Estimates, from a fitted model

Columns: ML-estimated highest phonon frequency ω_max [cm^-1]; ML-estimated enthalpy of formation from the elements [eV/atom]; ML-estimated Young's modulus [GPa]; ML-estimated thermal conductivity [W/m·K]; ML-estimated melting point [kelvins]
BiCu3.03Mn3.97O12, 641 -1.51 220 3.82 1446
Sn0.2Ge0.8 [Fd-3m], 281 0.01 100 8.6 840
BiTe₀.₇Se₀.₃Br, 173 -0.46 28 0.57 773
Rb₂La₂Sn₃O₁₀, 737 -2.56 170 3.04 1856
F, 1108 -0.22 9 2.33 78.0
As₃Mg₂Ta [C2/c], 324 -0.58 80 2.80 1475
Na₂La₂Ti₃S₁₀, 426 -1.76 63 0.83 1306
KSc3Cl10, 370 -2.38 29 1.45 829